Q: What does ML-r2SCAN+rVV10 shifted to the HSE06 gap give for C₁₄H₁₄ZnF₄O₄ [Iba2, orthorhombic]?
A: The refractive index at long wavelengths is 1.6.

Q: What does ML-r2SCAN+rVV10 shifted to the HSE06 gap give for C₉H₁₂N₄O₂S [C2/m, monoclinic]?
A: The refractive index at long wavelengths is 1.8.

Task: estimate the ML-r2SCAN+rVV10 shifted to the HSE06 gap result for P₁₆H₁₇NAl₄SZn [P2₁, monoclinic].
Answer: refractive index at long wavelengths 2.2

Q: What does ML-r2SCAN shifted to the HSE06 gap give for KAl₃SnBiSb₃ [P1̄, triclinic]?
A: The refractive index at long wavelengths is 3.5.

Q: What does ML-r2SCAN+U shifted to the HSE06 gap give for Pt₂VO₆ [C2/m, monoclinic]?
A: The refractive index at long wavelengths is 2.7.

Q: What does ML-r2SCAN+rVV10 shifted to the HSE06 gap give for Ag₂TlPaSe₄ [P2/m, monoclinic]?
A: The refractive index at long wavelengths is 3.1.

Task: estimate the ML-r2SCAN shifted to the HSE06 gap result for Co₃GaRhO₆ [R3m, rhombohedral].
Answer: refractive index at long wavelengths 2.2

Q: What does ML-r2SCAN+U+rVV10 shifted to the HSE06 gap give for Ti₃TeCl₇ [P3, trigonal]?
A: The refractive index at long wavelengths is 2.1.

Task: estimate the ML-r2SCAN+U shifted to the HSE06 gap result for Ni2OF3 [Amm2].
Answer: refractive index at long wavelengths 1.8

Task: estimate the ML-r2SCAN shifted to the HSE06 gap result for Rb₃Li₂AlMo₄O₁₆ [I4̄2d, tetragonal].
Answer: refractive index at long wavelengths 1.7

Q: What does ML-r2SCAN+rVV10 shifted to the HSE06 gap give for Na2CeCl6 [P-3m1]?
A: The refractive index at long wavelengths is 1.8.

Q: What does ML-r2SCAN shifted to the HSE06 gap give for SrCuF5 [P-1]?
A: The refractive index at long wavelengths is 1.7.

Q: What does ML-r2SCAN+U shifted to the HSE06 gap give for YV₅O₁₀ [P1, triclinic]?
A: The refractive index at long wavelengths is 2.6.

Q: What does ML-r2SCAN shifted to the HSE06 gap give for CaYZnSbTe2 [R-3m]?
A: The refractive index at long wavelengths is 3.0.

Q: What does ML-r2SCAN+rVV10 shifted to the HSE06 gap give for CsNaZrZnS₄ [P6₃, hexagonal]?
A: The refractive index at long wavelengths is 2.1.

Q: What does ML-r2SCAN+rVV10 shifted to the HSE06 gap give for Rb₂GdLuTe₄ [P3̄m1, trigonal]?
A: The refractive index at long wavelengths is 2.5.